Properties predicted by machine learning for real and hypothetical materials (not first-principles results)

Compound	Symmetry	Theory	Remark	Estimated band gap [eV]
ordered AlZnTe0.5S0.5P	R3m, #160	ML-GW (G0W0@r2SCAN)	-	1.9
CaPbZnWO6	Pc, #7	ML-HSE06	-	3.8
YZrO2N	Pna21, #33	ML-HSE06	-	4.1
Ag4Hf3S8	P213, #198	ML-HSE06+D3	-	2.3
DyWO4Cl	C2/m, #12	ML-HSE06	4f levels left out	4.5
Bi15MoAs8S12	P4mm, #99	ML-G0W0 with spin-orbit coupling	-	0.3
Ga2(BF4)F5	P21/m	ML-HSE06	-	8.0
Te4PW2S6	I-4m2, #119	ML-HSE06	-	0.2